ML-r2SCAN+rVV10 predicts that the In(101)/cubic perovskite-structured SrVO3(110) interface (remark: this method failed a lab check) has a work of separation of 0.62 J/m².
ML-r2SCAN+rVV10 gives the Au(111)/rock salt-structured CaO(110) interface (remark: this method failed a lab check) a work of separation of 1.28 J/m².